Approximate values: calculated results with some random noise added.

The short answer is that the approximate r²SCAN work of separation W_sep without relaxation for the amorphous Al2O3–crystalline Rh3Hf interface, with 7 O/nm² at the interface (remark: a learned potential made the glass) is about 3.5 J m-2.
For the Ca0.5Ba0.5TiO3/KTaO3 heterojunction, strained to SrTiO3 (001), approximate dielectric-dependent hybrid+SOC gives the hole barrier from Ba0.5Ca0.5TiO3 into KTaO3 as 0.64 eV.
With approximate HSE06, the pair binding energy for (B_Al–Y_Al)^- formed from B_Al^0 + Y_Al^0 + e⁻ (energy cost of separating the pair) for a B substitutional on Al next to an Y substitutional on Al (B_Al–Y_Al) in AlN is 0.1 eV.
The table lists the approximate HSE06 metastable (+/0) CTL above the VBM for a Ca substitutional on Hf next to a Ta substitutional on Hf (Ca_Hf–Ta_Hf) in m-HfO2 (remark: the host may rearrange around Ca_Hf–Ta_Hf(+1)) as about 1.2 eV.
Method: approximate r²SCAN; property: mean segregation energy ΔE_seg per point defect; structure: the Σ3(112) GB of W with H_i at site 3 and Si_W at the tight site; value: -0.10 eV.
With exchange and correlation described by approximate r²SCAN, the segregation energy relative to bulk silicon for magnesium occupying Ge or Si lattice sites at the interface of germanium on (001)-oriented silicon (1.69×10¹⁴ per cm²) is -1.05 eV.
For the Ga0.625Al0.375Sb/Al0.875In0.125Sb heterojunction, strained to InAs (001), the approximate HSE06+SOC electron barrier from Al0.375Ga0.625Sb into In0.125Al0.875Sb is 0.08 eV.
System: TiFe2 on Ge(111) (remark: this method failed its lab check); functional: approximate r2SCAN with HSE06 band edges; n-type barrier height: 0.10 eV.
The short answer is that the approximate HSE06 highest transition state energy for dopant hopping for N migration by the vacancy mechanism in SiC (P63mc, 4H, on C's site, paired with a vacancy of C, charge +2, unpaired electrons: 1) is about 3.71 eV.
Next is the Pt5Ga3/InAlAs2 (001) metal-semiconductor junction (remark: this method failed its lab check), where approximate r2SCAN with HSE06 band edges puts the p-type barrier height at about 1.07 eV.
In the case of a C substitutional on Ga next to a vacant Ga site (C_Ga–Va_Ga) in GaN, the pair binding energy for neutral pair from neutral constituents (energy cost of separating the pair) from approximate HSE06 is 3.5 eV.
We consider In for Si in the film (site 10, with 5 Ti and 3 Si as neighbours) at a contact of amorphous Ti0.50Si0.50 on Si, wide sample 6, for which the approximate r2SCAN (Ansatz, unrelaxed, k points: 3, spin orbit: False) impurity segregation energy from the bulk is -0.59 eV.
Result for a Hf substitutional on Si next to a vacant O site (Hf_Si–Va_O) in α-quartz O2Si, approximate HSE06 level, pair binding energy for neutral pair from neutral constituents (energy cost of separating the pair): about 0.12 eV.
